Machine-learning estimates for known or invented materials:

Formula; Symmetry; Theory; Plasma frequency [eV]
Sc4Ni2Pd; R-3m; ML-r²SCAN; 3.68